These calculated values have been blurred a little, so none is exact

Within approximate HSE06 hybrid DFT, nitrogen at an interstitial site next to a silicon-on-carbon antisite in 4H-silicon carbide (remark: Si_C–N_i can rearrange into a lower defect) is found to have a transition level above valence band (+1/-1) of 2.1 eV. An oxygen vacancy defect next to fluorine on the oxygen site in zircon (ZrSiO4) was studied in approximate HSE06 hybrid DFT, where its transition level above valence band (+3/+1) equals 3.33 eV.